PuOCl [R3̄m, rhombohedral] | ML-HSE06 | predicted VBM–CBM gap 2.31 eV